Estimates, from a fitted model

ML-estimated forbidden gap [eV]:
Ba0.94In0.06S is 3.47
Al0.2HgGa1.8Se4 is 2.01
Tb2Se0.3S0.7O2 is 3.73
Ni2PtO4 is 2.37
Zn1.2Cd1.8N2 is 0.86
As2Ge3 is 0.78
GeV2O7 is 2.68
ZnSiSb2 is 1.18
Ba2CoNa2(SeO)2 is 1.77
Co0.97Ni0.42Mn1.11Ru0.5O4 is 1.14
CsPrZnS3 is 3.20
Sm0.04Lu1.96O3 is 5.60
CsHgSCl is 3.32
Y2TiSi2Ag2Se10 is 1.28
Al3BiO5 is 2.97
AgCu2PSe3.3S0.7 is 1.65
Rb2TeBr4.44Cl1.56 is 2.11
Ga(AgTe)3 is 0.89
CdSe0.11S0.89 is 2.26
CsTlSe2 is 1.67
Sr2CuSe3 is 1.51
Fe2S3 is 0.82
La2MgO4 is 5.06
Tl1.25K0.75InGaSe4 is 1.94
Gd2Ho6As2Se15 is 1.18
CsEuSiSe4 is 1.51
Ba0.28La0.001Sn1.719O3 is 2.87
Bi3Cl3S6W is 1.59
Pr0.32Ge3Bi3.68O12 is 3.87
K2ZnSn0.8Ge0.2Se4 (I-4) is 2.21
La2Co(SO)2 is 1.89
Rb2CuI2F2 is 1.59